Surrogate-model predictions

Si-I, Coᵢ-Niᵢ associate by ML-predicted HSE06 => binding energy (positive if they attract) (between neutral defects) 0.18 eV
β-Ga₂O₃, B(Ga)-Si(Ga) associate by estimated HSE06 => binding energy (positive if they attract) (B_Ga(+1) + Si_Ga(+1) → B_Ga–Si_Ga(+2)) -0.13 eV
alpha-Al₂O₃ [R-3c], Cl(O)-Cᵢ associate by ML-predicted HSE06 => binding energy (positive if they attract) (Cl_O(+1) + C_i(+4) → Cl_O–C_i(+5)) -1.29 eV
h-BN [P63/mmc], Ga on B's site next to Ni on B's site by surrogate HSE06 => binding energy (positive if they attract) (Ga_B(0) + Ni_B(-2) → Ga_B–Ni_B(-2)) 0.38 eV
α-GaN, Y(Ga)-Zn(Ga) associate by estimated HSE06 => binding energy (positive if they attract) (Fermi level at the conduction band's bottom) 0.05 eV
alpha-quartz SiO2 [P3221], Re on Si's site next to interstitial O by ML-predicted HSE06 => binding energy (positive if they attract) (Re_Si(+1) + O_i(0) → Re_Si–O_i(+1)) 2.88 eV
α-quartz GeO₂ [P3₁21], Sr(Ge)-Ta(Ge) associate by ML-predicted HSE06 => binding energy (positive if they attract) (Sr_Ge(-2) + Ta_Ge(+1) → Sr_Ge–Ta_Ge(-1)) 1.6 eV
monoclinic ZrO₂, Ge(Zr)-Re(Zr) associate by ML-HSE06 => binding energy (positive if they attract) (Ge_Zr(-2) + Re_Zr(0) → Ge_Zr–Re_Zr(-2)) 0.09 eV
cubic Y₂O₃, S(O)-Coᵢ associate by ML-HSE06 => binding energy (positive if they attract) (S_O(+4) + Co_i(+3) → S_O–Co_i(+7)) -2.65 eV
diamond-cubic Ge [Fd-3m], V(Ge)-Beᵢ associate by ML-HSE06 => binding energy (positive if they attract) (between neutral defects) 2.59 eV
wurtzite ZnO, Cl(O)-Hf(Zn) associate by ML-HSE06 => binding energy (positive if they attract) (Cl_O(+1) + Hf_Zn(+2) → Cl_O–Hf_Zn(+3)) -1.31 eV
2H-WS2 [P63/mmc], interstitial H next to interstitial O by surrogate HSE06 => binding energy (positive if they attract) (H_i(-1) + O_i(0) → H_i–O_i(-1)) 1.52 eV
fluorite CaF₂, Br(F)-Si(Ca) associate by estimated HSE06 => binding energy (positive if they attract) (Br_F(+2) + Si_Ca(+2) → Br_F–Si_Ca(+4)) 0.15 eV
ZrHfO₄ [Pc], Na(Hf)-Y(Zr) associate, compositionally ordered alloy by ML-predicted HSE06 => binding energy (positive if they attract) (Na_Hf(-1) + Y_Zr(-1) → Na_Hf–Y_Zr(-2)) 0.11 eV
C [Fd-3m], S on C's site next to Zn on C's site by ML-HSE06 => binding energy (positive if they attract) (between neutral defects) 7.39 eV
o-HfO₂ [Pca2₁], Te(O)-W(Hf) associate by ML-estimated HSE06 => binding energy (positive if they attract) (Fermi level at the conduction band's bottom) 0.72 eV
tetragonal TiSrO₃, Be(Ti)-V(Ti) associate by ML-estimated HSE06 => binding energy (positive if they attract) (Fermi level at the conduction band's bottom) -0.25 eV
HfSiO4 [I41/amd], S on O's site next to a vacancy of Si by surrogate HSE06 => binding energy (positive if they attract) (between neutral defects) 5.68 eV
zinc-blende SiGe, Ga(Ge)-Se(Si) associate, compositionally ordered alloy by surrogate HSE06 => binding energy (positive if they attract) (Ga_Ge(-1) + Se_Si(+2) → Ga_Ge–Se_Si(+1)) 1.09 eV
ZnGaInO₄ [P2/m], Nb(Ga)-V(Ga) associate, compositionally ordered alloy by ML-estimated HSE06 => binding energy (positive if they attract) (Nb_Ga(+2) + v_Ga(-2) → Nb_Ga–v_Ga(0)) 2.29 eV
β-Si3N4 [P63/m], Sc on Si's site next to a vacancy of N by ML-HSE06 => binding energy (positive if they attract) (Fermi level at mid-gap) 2.03 eV
bixbyite In₂O₃, Lu(In)-Mnᵢ associate by surrogate HSE06 => binding energy (positive if they attract) (between neutral defects) 0.06 eV
cubic Sc₂O₃, Ge(Sc)-Si(O) associate by surrogate HSE06 => binding energy (positive if they attract) (Fermi level at mid-gap) 1.98 eV
cubic ZnTe, Ta(Zn)-V(Zn) associate by ML-predicted HSE06 => binding energy (positive if they attract) (Ta_Zn(0) + v_Zn(-2) → Ta_Zn–v_Zn(-2)) 0.19 eV